Values estimated by a neural network for known or invented materials (not simulated directly)

Ni (111)/BaO-ended BaZrO₃ (001) was studied in ML-r2SCAN+rVV10 (remark: this method failed a lab check), where its reversible work per unit area to separate the interface into two free surfaces equals 1.02 J/m².
Within ML-r2SCAN+rVV10, Sr (111)/B-ended W₂B (001) (remark: this method failed a lab check) is found to have a reversible work per unit area to separate the interface into two free surfaces of 2.18 J/m².
Pt (001)/B-ended Ta₂B (001) was studied in ML-r2SCAN+rVV10 (remark: this method failed a lab check), where its reversible work per unit area to separate the interface into two free surfaces equals 5.37 J/m².
Within ML-r2SCAN+rVV10, Cu₃Au (111)/MgAl₂O₄ (001) (remark: this method failed a lab check) is found to have a reversible work per unit area to separate the interface into two free surfaces of 0.71 J/m².
La (001)/YF₃ (111) was studied in ML-r2SCAN+rVV10 (remark: this method failed a lab check), where its reversible work per unit area to separate the interface into two free surfaces equals 0.94 J/m².
Within ML-r2SCAN+rVV10, AgMg (110)/VN (110) (remark: this method failed a lab check) is found to have a reversible work per unit area to separate the interface into two free surfaces of 2.32 J/m².
Within ML-r2SCAN+rVV10, Ru (0001)/N-ended Ta₂N (−12−11) (remark: this method failed a lab check) is found to have a reversible work per unit area to separate the interface into two free surfaces of 4.18 J/m².
Pd (001)/Zr-ended Zr₂SnC (0001) was studied in ML-r2SCAN+rVV10 (remark: this method failed a lab check), where its reversible work per unit area to separate the interface into two free surfaces equals 5.51 J/m².
Within ML-r2SCAN+rVV10, Na (110)/polar orthorhombic hafnia-structured ZrO₂ (210) (remark: this method failed a lab check) is found to have a reversible work per unit area to separate the interface into two free surfaces of 0.87 J/m².
Within ML-r2SCAN+rVV10, Cd(0001) on TiC(110) (rock salt structure) (remark: this method failed a lab check) is found to have a reversible work per unit area to separate the interface into two free surfaces of 2.23 J/m².
Ga (010)/Mo-ended Mo₂B (001) was studied in ML-r2SCAN+rVV10 (remark: this method failed a lab check), where its reversible work per unit area to separate the interface into two free surfaces equals 3.60 J/m².
Al (111)/YTaO₄ (−111) was studied in ML-r2SCAN+rVV10 (remark: this method failed a lab check), where its reversible work per unit area to separate the interface into two free surfaces equals 0.88 J/m².
Cu₃Au (111)/corundum-structured Ga₂O₃ (11−20) was studied in ML-r2SCAN+rVV10 (remark: this method failed a lab check), where its reversible work per unit area to separate the interface into two free surfaces equals 1.14 J/m².
Cd(0001) on Li2O(111) (antifluorite structure) was studied in ML-r2SCAN+rVV10 (remark: this method failed a lab check), where its reversible work per unit area to separate the interface into two free surfaces equals 0.45 J/m².
Ir (111)/B-ended Mo₂B (001) was studied in ML-r2SCAN+rVV10 (remark: this method failed a lab check), where its reversible work per unit area to separate the interface into two free surfaces equals 4.99 J/m².
La (111)/Zr-ended SrZrO₃ (101) was studied in ML-r2SCAN+rVV10 (remark: this method failed a lab check), where its reversible work per unit area to separate the interface into two free surfaces equals 1.61 J/m².
In (101)/rutile-structured GeO₂ (110) was studied in ML-r2SCAN+rVV10 (remark: this method failed a lab check), where its reversible work per unit area to separate the interface into two free surfaces equals 1.02 J/m².
Ce(111) on TiO2-ended BaTiO3(001) (cubic perovskite structure) was studied in ML-r2SCAN+rVV10 (remark: this method failed a lab check), where its reversible work per unit area to separate the interface into two free surfaces equals 2.78 J/m².
Rh (111)/PbWO₄ (101) was studied in ML-r2SCAN+rVV10 (remark: this method failed a lab check), where its reversible work per unit area to separate the interface into two free surfaces equals 0.87 J/m².
Within ML-r2SCAN+rVV10, Zn (0001)/WSi₂ (110) (remark: this method failed a lab check) is found to have a reversible work per unit area to separate the interface into two free surfaces of 2.02 J/m².
Ir (111)/Mo₂C (101) was studied in ML-r2SCAN+rVV10 (remark: this method failed a lab check), where its reversible work per unit area to separate the interface into two free surfaces equals 4.45 J/m².
Al (111)/C49-structured TiSi₂ (010) was studied in ML-r2SCAN+rVV10 (remark: this method failed a lab check), where its reversible work per unit area to separate the interface into two free surfaces equals 2.31 J/m².
Ni (001)/PbF₂ (111) was studied in ML-r2SCAN+rVV10 (remark: this method failed a lab check), where its reversible work per unit area to separate the interface into two free surfaces equals 0.97 J/m².
Os(0001) on NaTaO3(001) (orthorhombic perovskite structure) was studied in ML-r2SCAN+rVV10 (remark: this method failed a lab check), where its reversible work per unit area to separate the interface into two free surfaces equals 1.28 J/m².